amorphous As18Ge52Si20Te10
functional: ML-r2SCAN
remark: a learned potential made the glass
static dielectric constant: 20

GaSb/InGaP (12.5% In) interface on a (001) GaAs substrate
functional: ML-HSE06 with spin–orbit coupling
remark: this method failed a lab check
electron barrier from the first layer into the second: 0.0 eV

Ba8Sr23MnO32 in Pmmm
functional: ML-PBE0
estimated band gap: 4.0 eV

amorphous B8Co12Fe68Si12
functional: ML-r2SCAN
remark: a learned potential made the glass; the modulus is about 15% above a fully relaxed glass's
Young's modulus: 160 GPa

Sb3Mo/a-HfO2 gate stack, interfacial oxygen 4.5 nm⁻²
functional: ML-r2SCAN
remark: a learned potential made the glass
unrelaxed work of separation: 1.8 J/m²

(221) TaPd surface in Pm-3m
functional: ML-PBEsol
work function: 4.4 eV

Be contact to BAs(001)
functional: ML-r2SCAN
interface energy: 1.7 J/m²

amorphous Ge55Se25Te20
functional: ML-r2SCAN with HSE06's shift
remark: a learned potential made the glass; this method failed a lab check
estimated Tauc gap: 0.5 eV

Fm-3m RbBr(100) on R-3m Sb2Te3(0001)
functional: ML-r2SCAN+rVV10 with HSE06 band edges
valence offset (film less substrate): -1.9 eV

La4GeTe4 in Cmce, tellurium on the germanium site
functional: ML-r2SCAN+rVV10 with HSE06 band edges
remark: further charges may be stable
transition level above valence band (+1/0): 0.4 eV

NaAgSn2Br6 in R3
functional: ML-r2SCAN+rVV10
electron effective mass: 1.1 electron masses

film of Bi(0001) on W2C(101)
functional: ML-r2SCAN+rVV10
remark: this method failed a lab check
work of separation: 1.7 J/m²

Rh3IrZn in C2/m
functional: ML-r2SCAN
bulk modulus: 256 GPa

(010) Ca2Ru3O8 surface in Cm, from the bulk band edges
functional: ML-HSE06
ionization energy: 5.5 eV

(170) YPtGa2 surface in Cmcm
functional: ML-r2SCAN
surface energy: 1.4 J/m²

bilayer of NbNi2TeSe
functional: ML-r2SCAN+rVV10
remark: this method failed a lab check
work of separation: 0.37 J/m²

cubic Ca3PN(110) covered by rhombohedral PtCoO2(0001)
functional: ML-r2SCAN+rVV10 with HSE06 band edges
remark: this method failed a lab check
electron barrier: 1.4 eV

KNaZnO2 in C2/c
functional: ML-r2SCAN
static dielectric constant: 10

TiGa3Si4TeS3 in P21/m
functional: ML-r2SCAN+rVV10
shear modulus: 25 GPa

amorphous SiO2/HfO2 with an oxide layer of 75% Ge and 25% Tb
functional: ML-r2SCAN
remark: a learned potential made the glass; this method failed a lab check; the HfO2 is largely crystalline
threshold shift: -0.13 V

NiZrP in P4/nmm
functional: ML-HSE06
estimated band gap: 0.0 eV

SrAcSeBrO5 in P1
functional: ML-r2SCAN
remark: without LO-TO splitting
highest zone-center phonon: 805 cm⁻¹

(11-20) Y3ScO6 surface in R-3, from the bulk band edges
functional: ML-HSE06
ionization energy: 5.6 eV

Y10Nb4Te25 in Pm
functional: ML-r2SCAN
estimated band gap: 0.0 eV

NbCuSe4 in Cm
functional: ML-r2SCAN+rVV10
plasma frequency: 0.9 eV

SiGe (71.875% Ge)/SiSn (6.25% Sn) interface on a (001) GaAs substrate
functional: ML-HSE06 with spin–orbit coupling
remark: this method failed a lab check
electron barrier from the first layer into the second: -0.5 eV

Sc6TiN2 in P-3m1
functional: ML-r2SCAN
formation energy: -0.9 eV per atom

film of CuZn(110) on LiYF4(112)
functional: ML-r2SCAN+rVV10
remark: this method failed a lab check
work of separation: 0.4 J/m²

Cu2ZnIn2S5 in C2221
functional: ML-r2SCAN+rVV10
estimated band gap: 0.6 eV

Cs2TiO2S in Cmcm, hydrogen at an interstitial site
functional: an ML model of the study of a defect (r2SCAN, against HSE06's band edges)
remark: further charges may be stable
defect's formation energy in mid-gap, under the growth that favours it: 1.0 eV

GdCuW2O8 in P-1
functional: ML-r2SCAN
electron effective mass: 2.7 electron masses

CaLa8Co2 in C2/m
functional: ML-r2SCAN
shear modulus: 11 GPa